| Compound | Space group | Theory | Remark | Minimum lattice thermal conductivity [W/(m K)] |
|---|---|---|---|---|
| Y2Fe6Ge10P | P321 | ML-DFT-r2SCAN | probably metallic, and in good metals electrons carry most of the heat | 1.07 |
| YScCa2As4 | P2/m, #10 | ML-DFT-r2SCAN | probably metallic, and in good metals electrons carry most of the heat | 0.682 |
| Al4Ni2Cr | R-3m, #166 | ML-DFT-r2SCAN | probably metallic, and in good metals electrons carry most of the heat | 1.56 |
| Ti4Ir7Bi6 | Im-3m | ML-DFT-r2SCAN | probably metallic, and in good metals electrons carry most of the heat | 0.565 |
| Au3AgY2 | P4mm, #99 | ML-DFT-r2SCAN | probably metallic, and in good metals electrons carry most of the heat | 0.524 |
| Rh2NiSc2SrO8 | P21/m, #11 | ML-DFT-r2SCAN | - | 1.48 |
| ScAgCa2Te4 | C2, #5 | ML-DFT-r2SCAN | - | 0.445 |
| CoCaSb | Pmn21, #31 | ML-DFT-r2SCAN | probably metallic, and in good metals electrons carry most of the heat | 0.645 |